ML-r2SCAN predicts that the (105) face of ErZnSi2 (Immm, no. 71) has a work function φ of 4.05 eV.

ML-r2SCAN+rVV10 predicts that two-layer TaPd2Te2 (remark: this method failed a lab check) has a separation work of 0.374 J/m^2.

ML-r2SCAN predicts that the (100) face of Ti3N4 (Pnma, no. 62) has an ionisation energy of 5.89 eV.

ML-r2SCAN and r2SCAN+rVV10 gives Fe2GeS4 (I-4, no. 82) an electronic dielectric constant of 7.50.

ML-r2SCAN predicts that KNa2CuAg2As2 (C2/m, no. 12) (temperature: 300) has a lattice contribution to the thermal conductivity at 300 K (directional average, single isotope per element, r2SCAN + BTE) of 1.14 W m⁻¹ K⁻¹.

ML-r2SCAN+rVV10 predicts that amorphous Si78Al22 oxynitride with 45% N (remark: a learned potential made the glass) has an energy of formation ΔEf of -2.06 eV/atom.

ML-r2SCAN gives the (100) face of In6Ti20WC26 (Imm2, no. 44) a surface energy σ of 1.28 J/m^2.

ML-r2SCAN predicts that Ca4Ag8Ge4Te3SeO12 (P1) has an incompressibility of 64 GPa.